amorphous Zr54Al36La10 oxide by ML-r²SCAN with HSE06's shift (remark: a learned potential made the glass; this method failed a lab check) → predicted Tauc band gap 5.36 eV
Al0.68La0.18Zr0.12Hf0.02OxNy glass (N/(N+O) = 0.22) by ML-r²SCAN with HSE06's shift (remark: a learned potential made the glass; this method failed a lab check) → predicted Tauc band gap 4.36 eV
ZrO2-SiO2-Y2O3 glass (46.1 mol% SiO2 and 4.7 mol% Y2O3, balance ZrO2) by ML-r²SCAN with HSE06's shift (remark: a learned potential made the glass; this method failed a lab check) → predicted Tauc band gap 5.53 eV
amorphous Zn71Ge20W9 oxide by ML-r²SCAN with HSE06's shift (remark: a learned potential made the glass; this method failed a lab check) → predicted Tauc band gap 3.34 eV